Learned estimates of DFT results for real and hypothetical materials

formula  symmetry  case  theory  remark  result
melt-quenched amorphous La0.7Ta0.19W0.11Ox  -  -  ML-r2SCAN  a learned potential made the glass  DC dielectric constant 22.7
CaAg2GeSe4  C2  -  ML-r2SCAN+rVV10  -  bulk elastic modulus 38.3 GPa
melt-quenched amorphous Si–As–S (8 at.% Si, 28 at.% As and 64 at.% S)  -  -  an ML model of a learned potential  -  density ρ 2.55 g/cm^3
BiAlO3/KNbO3 on SrSnO3(001)  -  -  an ML model of a dielectric-dependent hybrid with spin–orbit coupling  this method failed a lab check  valence-band edge of BiAlO3 above that of KNbO3 0.34 eV
Be5Te3S2  I-4m2  -  ML-r2SCAN  -  static dielectric constant ε_0 7.9
NbNiP2  Pnma  -  ML-r2SCAN  -  intrinsic resistivity at 300 K 38.2 micro-ohm cm
a-ZrO2 with a LaZn metal gate, with 4.5 O/nm² at the interface  -  -  ML-r2SCAN  a learned potential made the glass; this method failed a lab check  gate electrode EWF 3.55 eV
Sr4AlNbO8  P21/c  Li on Sr's site  ML-HSE06  further charges may be stable  E(-1/0) - E_VBM 0.84 eV
As5Ca7CdGe2P3  P1  -  ML-DD-r2SCANH with spin-orbit coupling  -  estimated band gap E_g 1.45 eV
a-Fe–Mo–B (81 at.% Fe, 6 at.% Mo and 13 at.% B)  -  -  ML-r2SCAN  a learned potential made the glass; the modulus is about 15% above a fully relaxed glass's  modulus of elasticity 160 GPa
Sr0.5Pb0.5HfO3/KTaO3 heterostructure grown on SrTiO3(001)  -  -  an ML model of a dielectric-dependent hybrid with spin–orbit coupling  this method failed a lab check  valence-band edge of Sr0.5Pb0.5HfO3 above that of KTaO3 1.20 eV
Pm-3m YB6(111) on Fm-3m NaCl(110)  -  -  ML-r2SCAN+rVV10  this method failed a lab check  work of interfacial separation 0.41 J/m²